KLaCr2O8 (P3) by ML-DFT-HSE06 -> electronic permittivity 3.26
Sc2AlSi2 (Immm), (110) slab by ML-DFT-r2SCAN -> work function 4.19 eV
Y2SiSe (I4_1/amd), neutral vacancy on the Y sublattice (VY), Y-rich regime by ML-DFT-r2SCAN -> formation energy 5.11 eV
junction between AlAs1−xSbx (x = 0.375) and Hg0.625Cd0.1875Mg0.1875S0.875Se0.125, coherently strained to (001)-oriented GaSb by ML-HSE06 with spin–orbit coupling (remark: this method failed a lab check) -> electron barrier from the first layer into the second -1.11 eV
GaAs0.6875P0.3125/In0.25Al0.75P on GaAs(110) by ML-HSE06 with spin–orbit coupling (remark: this method failed a lab check) -> hole barrier from the first layer into the second 0.74 eV
WMo2O8 (C2/m) by ML-r²SCAN+U -> predicted band gap 0.00 eV
ML BiOCl on a Cd(0001) electrode by ML-r²SCAN+rVV10 with HSE06 band edges (remark: this method failed a lab check) -> electron barrier -0.36 eV
Ga2O3 (Pna2_1), Mg on the Ga site (MgGa) by ML-DFT-HSE06 (remark: further charges may be stable) -> transition level above valence band (0/-1) 0.99 eV
Al7GaTe3Se6S3 (Cmc2_1), (010) slab by an ML model of the study of adsorption in HSE06+D4 (starting from r²SCAN+rVV10's structures) -> adsorption energy of CO by HSE06+D4 -0.54 eV
ThZnZr3N6 (Cmc21), (130) surface by ML-DFT-r2SCAN -> ionization energy 3.75 eV
Mg6GeO8 (Fm-3m), F on the O site (FO), optimal growth conditions for forming the defect by ML-r²SCAN with HSE06 band edges (remark: further charges may be stable) -> formation energy with Fermi level in mid gap 0.45 eV
Li4Ti5V3O16 (Cm), (31-3) slab by ML-r²SCAN+U+rVV10 -> surface energy 1.25 J/m2